Estimated by a model fitted to DFT

| crystal | method | remark | work of separation [J/m²] |
|---|---|---|---|
| I4/mmm BaO2(001) on Pnma La2TiO5(001) | ML-predicted r2SCAN+rVV10 | - | 1.1 |
| Tl(0001) on Si-ended W5Si3(110) (W5Si3 structure) | ML-predicted r2SCAN+rVV10 | this method has passed no lab check, and failed one on pairs that react | 1.2 |
| Pm-3n Nb3Au(110) on Fm-3m PtIn2(110) | ML-predicted r2SCAN+rVV10 | - | 3.2 |
| Be(0001)/YPt3(100) | ML-predicted r2SCAN+rVV10 | - | 4.6 |